Rough figures, taken from calculations and perturbed at random.

If approximate r²SCAN+rVV10 with HSE06 band edges is used for monolayer WSe₂ stacked on monolayer GaSe, the resulting conduction band offset ΔEc (positive if lower in GaSe) is -0.44 eV.
What does approximate r²SCAN+rVV10 with HSE06 band edges give for the conduction band offset ΔEc (positive if lower in WSe₂) of Mo0.75W0.25Te2 on WSe2? about -0.53 eV.
According to approximate r²SCAN+rVV10 with HSE06 band edges, the conduction band offset ΔEc (positive if lower in SnSe) for monolayer ZrS₂ stacked on monolayer SnSe (remark: unreliable, as it has next to no gap) equals -1.01 eV.
Result for monolayer GeH stacked on monolayer MgPSe₃, approximate r²SCAN+rVV10 with HSE06 band edges level, conduction band offset ΔEc (positive if lower in MgPSe₃): about 0.01 eV.
For monolayer phosphorene stacked on monolayer GaSe, the conduction band offset ΔEc (positive if lower in GaSe) expected from approximate r²SCAN+rVV10 with HSE06 band edges is -0.55 eV.
Checked the approximate r²SCAN+rVV10 with HSE06 band edges conduction band offset ΔEc (positive if lower in Mo₀.₇₅W₀.₂₅Te₂) for monolayer MoTeS stacked on monolayer W₀.₂₅Mo₀.₇₅Te₂ and got about -1.24 eV.
Approximate r²SCAN+rVV10 with HSE06 band edges | monolayer MoSSe stacked on monolayer antimonene | conduction band offset ΔEc (positive if lower in antimonene) | about -0.15 eV
In approximate r²SCAN+rVV10 with HSE06 band edges, the conduction band offset ΔEc (positive if lower in BiOBr) associated with monolayer InSe stacked on monolayer BiOBr is about 0.5 eV.
If you need the conduction band offset ΔEc (positive if lower in SnSe₂) for ScOBr on SnSe2, approximate r²SCAN+rVV10 with HSE06 band edges gives about 1.63 eV.
The short answer is that the approximate r²SCAN+rVV10 with HSE06 band edges conduction band offset ΔEc (positive if lower in ZrS₃) for monolayer HgI₂ stacked on monolayer ZrS₃ is about 0.57 eV.
The approximate r²SCAN+rVV10 with HSE06 band edges prediction for the conduction band offset ΔEc (positive if lower in Mo₀.₅W₀.₅Te₂) of monolayer PbI₂ stacked on monolayer W₀.₅Mo₀.₅Te₂ is -0.79 eV.
Result for monolayer BiOBr stacked on monolayer SnS₂, approximate r²SCAN+rVV10 with HSE06 band edges level, conduction band offset ΔEc (positive if lower in SnS₂): about 0.0 eV.
Question: For monolayer Bi₂Te₂Se stacked on monolayer GaTe, what is the conduction band offset ΔEc (positive if lower in GaTe) in approximate r²SCAN+rVV10 with HSE06 band edges? Answer: -1.42 eV.
Approximate r²SCAN+rVV10 with HSE06 band edges predicts the conduction band offset ΔEc (positive if lower in GeI₂) for Bi2Se3 on GeI2 to be -1.81 eV.
The predicted conduction band offset ΔEc (positive if lower in SnSe₂) for monolayer MgPSe₃ stacked on monolayer SnSe₂, using approximate r²SCAN+rVV10 with HSE06 band edges, is about 1.66 eV.
Entry for monolayer GaGeTe stacked on monolayer PbI₂: approximate r²SCAN+rVV10 with HSE06 band edges conduction band offset ΔEc (positive if lower in PbI₂) = about 0.47 eV.
The entry for ZrS2 on SnSe (remark: unreliable, as it has next to no gap) records the approximate r²SCAN+rVV10 with HSE06 band edges conduction band offset ΔEc (positive if lower in SnSe) as about -0.7 eV.
Within the approximate r²SCAN+rVV10 with HSE06 band edges approximation, the conduction band offset ΔEc (positive if lower in Mo₀.₅W₀.₅Te₂) for monolayer SnSe₂ stacked on monolayer W₀.₅Mo₀.₅Te₂ (remark: unreliable, as it has next to no gap) takes the value -0.6 eV.
